# Predictions of a model fitted to DFT for known or invented materials (not first-principles results)

## Bi3InS6 (R3m)
ML-HSE06 results
estimated bandgap: 1.39 eV

## Pu2Fe2NiMo2O12 (#88)
ML-HSE06 results
estimated bandgap: 1.19 eV

## Ag2In2SeS3 (#5)
ML-DD-r2SCANH with spin-orbit coupling results
estimated bandgap: 1.59 eV

## Cs2Ca3Br8 (#12)
ML-HSE06 results
estimated bandgap: 5.82 eV

## Ca7SnTe8 (#2)
ML-evGW0 results
estimated bandgap: 2.69 eV

## NdVO4 (I41/a)
ML-HSE06 results
remark: 4f levels left out
estimated bandgap: 4.52 eV

## SrClBr (Pnma)
ML-HSE06 results
estimated bandgap: 6.15 eV

## Al2WN4 (#7)
ML-HSE06 results
estimated bandgap: 3.39 eV

## Ba2PtS (#166)
ML-HSE06 results
estimated bandgap: 2.18 eV

## LiV3Se4 (#215)
ML-HSE06 results
estimated bandgap: 0.57 eV

## Mg3Ag2P2O3F12 (#143)
ML-HSE06 results
estimated bandgap: 4.76 eV

## NaLi5MgTe4 (P21/m)
an ML model of an optimally tuned hybrid with spin-orbit coupling results
estimated bandgap: 3.86 eV

## ZnMgTe2 (I-42d)
ML-HSE06+D3 results
estimated bandgap: 2.83 eV

## Mg5ScNb3V2Cl23 (#14)
ML-HSE06 results
estimated bandgap: 1.58 eV

## Y12Sc3Se14S7 (Cm)
ML-HSE06 results
estimated bandgap: 0.00 eV

## TlH2PO4 (thallium dihydrogen phosphate) (#14)
ML-HSE06 results
estimated bandgap: 5.61 eV

## NaLiGd2Sn4N8 (#29)
ML-HSE06 results
estimated bandgap: 2.08 eV

## C12H16PuSe2S8 (#2)
ML-HSE06 results
estimated bandgap: 1.06 eV

## NaMgBr3 (R-3)
ML-HSE06 results
estimated bandgap: 5.50 eV

## Na2CoF4 (Pbam)
ML-HSE06 results
estimated bandgap: 5.05 eV

## Te6O11Br2 (#1)
ML-HSE06 results
estimated bandgap: 3.85 eV

## CaGa2O4 (calcium gallate) (#4)
an ML model of an optimally tuned hybrid with spin-orbit coupling results
estimated bandgap: 6.12 eV

## Y5O4(PoO3)2Br3 (#12)
ML-HSE06 results
estimated bandgap: 4.08 eV

## HgZn2F6 (#162)
ML-HSE06 results
estimated bandgap: 4.11 eV

## InCrS3 (#159)
ML-HSE06 results
estimated bandgap: 2.10 eV

## KRbBa2AsPS8 (#62)
ML-HSE06 results
estimated bandgap: 2.96 eV

## Tl3MnCl5 (#140)
ML-HSE06 results
estimated bandgap: 4.11 eV

## Zr6RuC4 (Cmcm)
ML-HSE06 results
estimated bandgap: 0.00 eV

## In(SeH)Se (#9)
ML-HSE06 results
estimated bandgap: 2.13 eV

## Y4ThN5 (#12)
ML-HSE06 results
estimated bandgap: 0.00 eV

## EuCl2 (europium(II) chloride) (#61)
ML-DD-RSH-CAM with spin-orbit coupling results
estimated bandgap: 5.41 eV

## TlInGa2Sb4 (#2)
ML-HSE06 results
estimated bandgap: 0.15 eV